Approximate values from a learned model

Task: estimate the ML-HSE06 with spin–orbit coupling result for an Al₀.₁₂₅Ga₀.₈₇₅As₀.₆₂₅Sb₀.₃₇₅/Zn₀.₀₆₂₅Cd₀.₉₃₇₅S₀.₉₃₇₅Se₀.₀₆₂₅ heterostructure grown on InP(001) (remark: this method failed a lab check).
Answer: VBO (first layer relative to the second layer) 1.64 eV

Task: estimate the ML-HSE06 with spin–orbit coupling result for an InₓGa₁₋ₓSb (x = 0.5)/In₀.₃₁₂₅Ga₀.₆₈₇₅As₀.₅₆₂₅Sb₀.₄₃₇₅ heterostructure grown on GaSb(001) (remark: this method failed a lab check).
Answer: VBO (first layer relative to the second layer) 0.34 eV

Task: estimate the ML-HSE06 with spin–orbit coupling result for an InₓGa₁₋ₓAs (x = 0.6875)/InₓAl₁₋ₓAs (x = 0.75) heterostructure grown on InP(001) (remark: this method failed a lab check).
Answer: VBO (first layer relative to the second layer) 0.11 eV

Task: estimate the ML-HSE06 with spin–orbit coupling result for an In₀.₂₅Al₀.₁₂₅Ga₀.₆₂₅As/AlAs₁₋ₓPₓ (x = 0.9375) heterostructure grown on In₀.₁₂₅Ga₀.₈₇₅As(001) (remark: this method failed a lab check).
Answer: VBO (first layer relative to the second layer) 0.79 eV

Q: What does ML-HSE06 with spin–orbit coupling give for a HgₓZn₁₋ₓSe (x = 0.5)/InₓGa₁₋ₓAs (x = 0.625) heterostructure grown on In₀.₈₇₅Al₀.₁₂₅As(001) (remark: this method failed a lab check)?
A: The VBO (first layer relative to the second layer) is -0.41 eV.

Task: estimate the ML-HSE06 with spin–orbit coupling result for an Al₀.₅₆₂₅Ga₀.₄₃₇₅As₀.₁₂₅P₀.₈₇₅/AlAs heterostructure grown on Al₀.₆₈₇₅Ga₀.₃₁₂₅P(110) (remark: this method failed a lab check).
Answer: VBO (first layer relative to the second layer) -0.39 eV

Task: estimate the ML-HSE06 with spin–orbit coupling result for GaSb/AlP on AlSb(001) (remark: this method failed a lab check).
Answer: VBO (first layer relative to the second layer) 0.94 eV

Q: What does ML-HSE06 with spin–orbit coupling give for In0.4375Al0.375Ga0.1875As/In0.5Ga0.5As on Ge0.875Sn0.125(110) (remark: this method failed a lab check)?
A: The VBO (first layer relative to the second layer) is -0.22 eV.